These calculated values have been blurred a little, so none is exact

compound & symmetry & system & functional & remark & result \\
\hline
B4 zinc oxide & - & Ga atom occupying a Zn lattice site next to a Sn atom occupying a Zn lattice site (Ga(Zn)–Sn(Zn)) & approximate HSE06 & - & binding energy Eb (Fermi energy at the valence band edge, isolated defects minus complex) -0.52 eV \\
diamond (carbon) & - & substitutional P dopant next to a C self-interstitial (P(C)–C(i)) & approximate HSE06 & - & binding energy Eb ((P(C)-C(i)) (q = +2) formed from P(C) (q = +1) + C(i) (q = +1), isolated defects minus complex) 0.26 eV \\
4H-silicon carbide & - & P atom occupying a Si lattice site next to a Sc atom occupying a Si lattice site (P(Si)–Sc(Si)) & approximate HSE06 & - & binding energy Eb (Fermi energy at mid-gap, isolated defects minus complex) 0.77 eV \\
monoclinic hafnium oxide & - & Nb atom occupying a Hf lattice site next to a Sc atom occupying a Hf lattice site (Nb(Hf)–Sc(Hf)) & approximate HSE06 & the host may rearrange around Sc_Hf(+1) & binding energy Eb (Fermi level at the host's own trapped hole's level, isolated defects minus complex) -0.01 eV \\
wurtzite GaN & P63mc & B on Ga's site next to B on Ga's site & approximate HSE06 & - & binding energy Eb ((B(Ga)-B(Ga)) (q = +1) formed from B(Ga) (q = 0) + B(Ga) (q = +1), isolated defects minus complex) 0.86 eV \\
monoclinic ZrO2 & P21/c & Mg on Zr's site next to N on O's site & approximate HSE06 & the host may rearrange around N_O(+3) & binding energy Eb ((Mg(Zr)-N(O)) (q = +3) formed from Mg(Zr) (q = 0) + N(O) (q = +3), isolated defects minus complex) 3.37 eV \\
diamond cubic silicon & - & substitutional Ga dopant next to a Si self-interstitial (Ga(Si)–Si(i)) & approximate HSE06 & Ga_Si–Si_i(+1) has rearranged away from the named sites & binding energy Eb ((Ga(Si)-Si(i)) (q = +1) formed from Ga(Si) (q = -1) + Si(i) (q = +2), isolated defects minus complex) 1.69 eV \\
theta-alumina & - & vacancy on the O sublattice next to interstitial H (V(O)–H(i)) & approximate HSE06 & - & binding energy Eb (neutral defects, isolated defects minus complex) 2.36 eV \\
beta-Ga2O3 & C2/m & C on O's site next to S on O's site & approximate HSE06 & C_O–S_O(+4) may not be converged; the host may rearrange around C_O–S_O(+4) & binding energy Eb ((C(O)-S(O)) (q = +4) formed from C(O) (q = +4) + S(O) (q = 0), isolated defects minus complex) -1 eV \\
2H-tungsten diselenide & - & Cl atom occupying a Se lattice site next to interstitial H (Cl(Se)–H(i)) & approximate HSE06 & - & binding energy Eb ((Cl(Se)-H(i)) (q = +1) formed from Cl(Se) (q = +1) + H(i) (q = 0), isolated defects minus complex) -0.17 eV \\
ordered Hf0.5Zr0.5O2 & #7 & N atom occupying an O lattice site next to a vacancy on the O sublattice (N(O)–V(O)), ordered alloy & approximate HSE06 & the host may rearrange around N_O–v_O(+7); N_O–v_O(+7) may not be converged; the host may rearrange around N_O(+5); N_O(+5) may not be converged; a level of N_O–v_O may be missing & binding energy Eb ((N(O)-V(O)) (q = +7) formed from N(O) (q = +5) + V(O) (q = +2), isolated defects minus complex) -0.95 eV \\
wurtzite aluminum nitride & - & Be atom occupying an Al lattice site next to an Y atom occupying an Al lattice site (Be(Al)–Y(Al)) & approximate HSE06 & - & binding energy Eb (neutral defects, isolated defects minus complex) -0.01 eV \\